PtSbI (P42/mmc); ML-r2SCAN+rVV10; interband imaginary permittivity ε″ at 5 eV: 7.16